tetragonal SrIn2Po4 (space group I-4) was studied in ML-hybrid DFT (HSE06), where its predicted VBM–CBM gap equals 0.96 eV.

Ag2Sn7HgSb4Te7S3 (space group Cm) was studied in ML-hybrid DFT (HSE06), where its predicted VBM–CBM gap equals 0.20 eV.

Sc14Rh3Zr2H11 (space group I4mm) was studied in ML-hybrid DFT (HSE06), where its predicted VBM–CBM gap equals 0.00 eV.

Within ML-DD-r2SCANH with spin-orbit coupling, CdTiO3 (space group Pnma) is found to have a predicted VBM–CBM gap of 3.92 eV.

orthorhombic K2FeTe2 (space group Ibam) was studied in ML-hybrid DFT (HSE06), where its predicted VBM–CBM gap equals 2.38 eV.

trigonal Sr6N3HCl2 (space group P-3m1) was studied in ML-hybrid DFT (HSE06), where its predicted VBM–CBM gap equals 2.92 eV.

triclinic Cs2As2O5 (space group P1) was studied in ML-hybrid DFT (HSE06), where its predicted VBM–CBM gap equals 5.23 eV.

Within ML-hybrid DFT (HSE06), monoclinic Ba2CdWO6 (space group Pm) is found to have a predicted VBM–CBM gap of 4.41 eV.

Within ML-hybrid DFT (HSE06), monoclinic La4Sb2N2Se (space group C2/m) is found to have a predicted VBM–CBM gap of 0.05 eV.

MgGaF3 (space group R3m) was studied in ML-DD-r2SCANH with spin-orbit coupling, where its predicted VBM–CBM gap equals 6.30 eV.

orthorhombic Sr2SiRuO6 (space group Pmm2) was studied in ML-hybrid DFT (HSE06), where its predicted VBM–CBM gap equals 1.27 eV.

Within ML-hybrid DFT (HSE06), cubic Ca13Co3O16 (space group Pm-3m) is found to have a predicted VBM–CBM gap of 3.96 eV.